amorphous Ta55W45 oxide
functional: ML-r2SCAN+rVV10
remark: a learned potential made the glass
Young's modulus: 58 GPa

glassy Si35In13Te52
functional: ML-r2SCAN+rVV10
remark: a learned potential made the glass
Young's modulus: 25.8 GPa

glassy Si0.68Sr0.14Ca0.1B0.08O1.594N0.084
functional: ML-r2SCAN+rVV10
remark: a learned potential made the glass
Young's modulus: 65 GPa

glassy 82SnO2–18ZnO (mol%)
functional: ML-r2SCAN+rVV10
remark: a learned potential made the glass
Young's modulus: 124 GPa